# Values estimated by a neural network for possibly hypothetical materials

formula	theory	remark	estimated Tauc bandgap E$_{g}$ [eV]
amorphous 57.1TeO$_{2}$-25.5SiO$_{2}$-15.3TiO$_{2}$-2Al$_{2}$O$_{3}$ (mol%)	ML-r²SCAN with HSE06's shift	a learned potential made the glass; this method failed a lab check	3.72
amorphous Al54P46 oxynitride with 50% N	ML-r²SCAN with HSE06's shift	a learned potential made the glass; this method failed a lab check	5.08
amorphous 88.9TiO$_{2}$-11.1Al$_{2}$O$_{3}$ (mol%)	ML-r²SCAN with HSE06's shift	a learned potential made the glass; this method failed a lab check	4.05
amorphous 74TiO$_{2}$-18BaO-8SiO$_{2}$ (mol%)	ML-r²SCAN with HSE06's shift	a learned potential made the glass; this method failed a lab check	4.23